ScS(100) deposited on cubic HfO$_{2}$(111), coincidence cell 3
functional: ML-r2SCAN+rVV10
remark: this method failed a lab check
work of interfacial separation: 0.9 J m⁻²

NiAl(110)/TiO$_{2}$(001) (anatase type) stack
functional: ML-r2SCAN+rVV10
remark: this method failed a lab check
work of separation (WoS): 1.2 J m⁻²

tetragonal Ga$_{2}$Mg$_{3}$O$_{6}$ (space group I4/mmm, tetragonal), (001) surface plane, from the bulk band edges
functional: ML-HSE06
ionization potential: 6.6 eV

tetragonal CoBaGe$_{3}$ (space group I4mm, tetragonal), (001) surface plane
functional: ML-r²SCAN
r²SCAN adsorption energy of OOH: 2.2 eV

tetragonal Re$_{2}$CuV$_{5}$B$_{2}$ (space group P4/mbm, tetragonal), neutral vacant vanadium site ($\mathrm{Va_{V}}$), vanadium chemical potential at its upper limit
functional: ML-r²SCAN
formation energy E$_{f}$: 3.0 eV

monoclinic Ni$_{2}$Nb$_{3}$Ti$_{4}$Sb$_{3}$ (space group Pc, monoclinic), (100) surface plane
functional: ML-r²SCAN
surface energy per unit area: 1.8 J m⁻²

KNbO$_{3}$/AgTaO$_{3}$ heterostructure grown on LaInO$_{3}$(001)
functional: an ML model of a dielectric-dependent hybrid + spin-orbit coupling
remark: this method failed a lab check
valence band step from AgTaO$_{3}$ to KNbO$_{3}$: -0.2 eV

monoclinic Tl$_{2}$Te$_{2}$O$_{7}$ (space group P2$_{1}$/c, monoclinic)
functional: ML-r²SCAN
remark: without LO-TO splitting
highest phonon wavenumber at q = 0 (without LO–TO splitting): 784 cm⁻¹